Au₄In₃Sb in No. 25 by ML-r2SCAN -> fraction of incident sunlight absorbed by an opaque specimen 19.6 %
LaZrSc2Ag5B in P4/mmm by ML-r2SCAN -> resistivity × MFP, worst axis 22.7 ×10⁻¹⁶ Ω m²
Mo₂CoAl in No. 216 by ML-r2SCAN -> hydrostatic bulk modulus 216 GPa
CaTiCo₂P₂ in No. 136 by ML-r2SCAN -> T_ord (mean field) 177 K